Estimates, from a fitted model

For each compound: ML-estimated formation enthalpy [eV per atom]; ML-estimated bulk modulus [GPa]; ML-estimated volume per atom V₀ [Å³]; ML-estimated Debye temperature Θ_D [K]; ML-estimated thermal expansion coefficient [10⁻⁶/K]
AgF6P -2.4 21 13.82 189 26
Tm5Ir3 (space group #130) -0.8 110 21.8 194 10
PrTmCo2O6 -2.6 180 10.61 475 10
ZnFe2S4 -0.69 75 18.16 344 11
Sm6MoO12 (space group #148) -3.5 140 14.41 400 9
TaOs2 (space group #194) -0.17 340 15.33 336 5.8
BiVF8 -2.6 22 14.53 223 21
Rb2CrS4 -1.0 16 29.3 175 30